Machine-learning estimates, not calculations

With surrogate HSE06 hybrid DFT, we obtain for a Li–Ge defect pair (Li_i–Ge_Si) in 4H-SiC a binding energy for Ge_Si× + Li_i′ ⇌ (Ge_Si-Li_i)′ (isolated defects minus complex) of 0.07 eV.
With surrogate HSE06 hybrid DFT, we obtain for S on O's site next to Si on Al's site in alpha-Al2O3 in R-3c a binding energy for Fermi energy at mid-gap (isolated defects minus complex) of 0.29 eV.
Calculations on an In–Br defect pair (In_Ge–Br_O) in tetragonal GeO2 with surrogate HSE06 hybrid DFT yield a binding energy for Br_O• + In_Ge′ ⇌ (Br_O-In_Ge)× (isolated defects minus complex) of 0.51 eV.
Calculations on a Te–Sn defect pair (Te_N–Sn_Ga) in wurtzite GaN in P6_3mc with estimated HSE06 hybrid DFT yield a binding energy for Sn_Ga• + Te_N• ⇌ (Sn_Ga-Te_N)•• (isolated defects minus complex) of -0.75 eV.
With ML-HSE06 hybrid DFT, we obtain for a Na–Na defect pair (Na_i–Na_Si) in quartz (SiO2) in P3_221 a binding energy for Fermi energy at mid-gap (isolated defects minus complex) of 3.15 eV.
With ML-HSE06 hybrid DFT, we obtain for a Ga–Cd defect pair (Ga_N–Cd_B) in BN in F-43m a binding energy for Fermi energy at mid-gap (isolated defects minus complex) of 1.09 eV.
Calculations on a W–Si defect pair (W_Hf–Si_Hf) in HfO2 in Pca2_1 with ML-predicted HSE06 hybrid DFT yield a binding energy for Si_Hf′′ + W_Hf′′′′′′ ⇌ (Si_Hf-W_Hf)′′′′′′′′ (isolated defects minus complex) of -0.93 eV.
Calculations on a Cu–La defect pair (Cu_i–La_W) in 2H-WSe2 with estimated HSE06 hybrid DFT yield a binding energy for neutral pair from neutral constituents (isolated defects minus complex) of 1.57 eV.
Calculations on a Mn–Ti defect pair (Mn_i–Ti_Ge) in diamond-cubic Ge in Fd-3m with surrogate HSE06 hybrid DFT yield a binding energy for Ti_Ge× + Mn_i• ⇌ (Ti_Ge-Mn_i)• (isolated defects minus complex) of 0.44 eV.
Calculations on a N–Zn defect pair (N_i–Zn_Si) in diamond cubic Si in Fd-3m with surrogate HSE06 hybrid DFT yield a binding energy for Zn_Si× + N_i• ⇌ (Zn_Si-N_i)• (isolated defects minus complex) of 1.51 eV.
Calculations on an O–C defect pair (O_P–C_In) in zinc-blende InP with surrogate HSE06 hybrid DFT yield a binding energy for neutral pair from neutral constituents (isolated defects minus complex) of 1.63 eV.
With estimated HSE06 hybrid DFT, we obtain for Be on Zr's site next to Ga on Hf's site in HfZrO4 in Pc (an ordered alloy) a binding energy for Be_Zr′′ + Ga_Hf′′′ ⇌ (Be_Zr-Ga_Hf)′′′′′ (isolated defects minus complex) of -0.3 eV.
With estimated HSE06 hybrid DFT, we obtain for a Li–La defect pair (Li_Ti–La_Ti) in anatase (TiO2) a binding energy for La_Ti′ + Li_Ti× ⇌ (La_Ti-Li_Ti)′ (isolated defects minus complex) of 0.78 eV.
Calculations on B on Zn's site next to interstitial K in wurtzite ZnO in P63mc with surrogate HSE06 hybrid DFT yield a binding energy for B_Zn• + K_i• ⇌ (B_Zn-K_i)•• (isolated defects minus complex) of -0.23 eV.
Calculations on a Sb–La defect pair (Sb_Si–La_Ge) in zinc-blende SiGe (an ordered alloy) with ML-estimated HSE06 hybrid DFT yield a binding energy for Fermi energy at the conduction band edge (isolated defects minus complex) of 0.56 eV.
With ML-predicted HSE06 hybrid DFT, we obtain for a Na–Y defect pair (Na_i–Y_Mo) in molybdenite (MoS2) in P6_3/mmc a binding energy for Y_Mo′′ + Na_i• ⇌ (Y_Mo-Na_i)′ (isolated defects minus complex) of 0.82 eV.
Calculations on Fe on Ga's site next to interstitial H in zinc-blende GaAs in F-43m with ML-HSE06 hybrid DFT yield a binding energy for neutral pair from neutral constituents (isolated defects minus complex) of 1.8 eV.
With ML-predicted HSE06 hybrid DFT, we obtain for a F–vacancy defect pair (F_i–V_O) in β-Ga2O3 in C2/m a binding energy for neutral pair from neutral constituents (isolated defects minus complex) of 2.28 eV.
Calculations on B on Al's site next to Na on Al's site in wurtzite AlN in P63mc with surrogate HSE06 hybrid DFT yield a binding energy for B_Al× + Na_Al× ⇌ (B_Al-Na_Al)× (isolated defects minus complex) of 0.9 eV.
With ML-HSE06 hybrid DFT, we obtain for a Mn–Hf defect pair (Mn_i–Hf_Y) in cubic Y2O3 in Ia-3 a binding energy for Hf_Y• + Mn_i•••• ⇌ (Hf_Y-Mn_i)••••• (isolated defects minus complex) of -0.9 eV.
With ML-estimated HSE06 hybrid DFT, we obtain for a Nb–Nb defect pair (Nb_Zr–Nb_Zr) in monoclinic ZrO2 in P2_1/c a binding energy for Nb_Zr× + Nb_Zr× ⇌ (Nb_Zr-Nb_Zr)× (isolated defects minus complex) of 0.12 eV.